Output of a DFT surrogate for materials that may not exist.

formula & space group & theory & remark & result \\
\hline
Y0.5Bi0.5InO3/K0.5Ag0.5Ta0.5Nb0.5O3 heterojunction, coherently strained to (001)-oriented SrSnO3 & - & an ML model of a dielectric-dependent hybrid with spin–orbit coupling & this method failed a lab check & conduction-band offset (second layer minus the first layer) -1.58 eV \\
VMnSi & Pnma & ML-r2SCAN & - & estimated E_gap 0.00 eV \\